Estimates for ideal, clean interfaces

When a cubic Yb(100)/cubic PbF2(111) stack is calculated with ML-r2SCAN+rVV10 (remark: this method failed a lab check: work of separation), the work of separation is 1.94 J/m².
We ran ML-r2SCAN+rVV10 on Fm-3m K2SiF6(110) on Pnma LaGaO3(001) and found that its work of separation is 0.53 J/m².